Estimates, from a fitted model

For each compound: ML-estimated melting temperature [K]; ML-estimated total thermal conductivity [W/(cm K)]; ML-estimated coefficient of thermal expansion [10⁻⁶/K]
N6Cl4O2: 233, 0.0171, 35.1
KNaGeTe3: 783, 0.0064, 30.0
SiTe4 [R-3m]: 774, 0.0118, 17.0
SnC12Cl16: 389, 0.0129, 32.2
Rb1.72Cs0.28TeBr6: 954, 0.00429, 39.2
KFeI4: 661, 0.0076, 30.8
ScBr3: 1009, 0.0170, 23.6
Mo3H4Br12O5: 413, 0.0114, 31.5